# Estimates from a network trained on simulations for possibly hypothetical materials

Compound & Space group & Method & Long-wavelength refractive index \\
\hline
CsLi2TlI4 & P2/m & ML-r²SCAN+rVV10 shifted to the HSE06 gap & 2.0 \\
SrCdF$_4$ & Cmmm & ML-r²SCAN+U shifted to the HSE06 gap & 1.46 \\
BaInS2F & P4/mmm, tetragonal & ML-r²SCAN+rVV10 shifted to the HSE06 gap & 2.3 \\
LiSrCrCl6 & P312 & ML-r²SCAN+rVV10 shifted to the HSE06 gap & 1.8 \\
Ag2TeSeS2 & No. 36 & ML-r²SCAN+rVV10 shifted to the HSE06 gap & 2.8 \\
NH$_4$Ge(HPO$_4$)F & Pnma & ML-r²SCAN+rVV10 shifted to the HSE06 gap & 1.6 \\
Br4U3O10 & Cmmm & ML-r²SCAN+U shifted to the HSE06 gap & 2.1 \\
Sr6ZrV5Cr3O24 & C2/m & ML-r²SCAN+U shifted to the HSE06 gap & 2.6 \\
Fr$_3$MgSn$_2$F$_9$ & C2/c & ML-r²SCAN+rVV10 shifted to the HSE06 gap & 1.7 \\
Pr4GeO8 & Pnma & ML-r²SCAN shifted to the HSE06 gap & 1.9 \\
InMnBr$_2$Au & Pca2$_1$ & ML-r²SCAN+U shifted to the HSE06 gap & 2.6 \\
RaScTe2F & P4/mmm & ML-r²SCAN+rVV10 shifted to the HSE06 gap & 2.7 \\
K2CdB3PS8 & P21/c & ML-r²SCAN shifted to the HSE06 gap & 2.1 \\
Fr2Cs4La3Tl3F18 & Fm-3m & ML-r²SCAN shifted to the HSE06 gap + SOC & 1.59 \\
LaF$_2$Cl & P2$_1$/m & ML-r²SCAN+rVV10 shifted to the HSE06 gap & 1.7 \\
In$_2$AlAs$_3$ & Imm2 & ML-r²SCAN+rVV10 shifted to the HSE06 gap & 3.2 \\
HfMnO$_4$ & I4$_1$md & ML-r²SCAN shifted to the HSE06 gap & 2.4 \\
Fr$_2$NaAcCl$_6$ & Fm-3m & ML-r²SCAN+rVV10 shifted to the HSE06 gap & 1.7 \\
BaCa$_2$(PO$_4$)$_2$ & R-3 & ML-r²SCAN shifted to the HSE06 gap & 1.7 \\
Tl5Cr2F12 & C2/m & ML-r²SCAN+U shifted to the HSE06 gap & 1.8 \\
AgRhS$_2$ & I-42m & ML-r²SCAN shifted to the HSE06 gap & 3.5 \\
Ti$_2$Pt$_2$BiGe & Pm & ML-r²SCAN shifted to the HSE06 gap & 4.3 \\
C$_{11}$H$_{11}$Br$_3$O$_2$ & Cc & ML-r²SCAN+rVV10 shifted to the HSE06 gap & 1.8 \\
BeAlAsTe & P4$_2$nm & ML-r²SCAN+rVV10 shifted to the HSE06 gap & 2.8 \\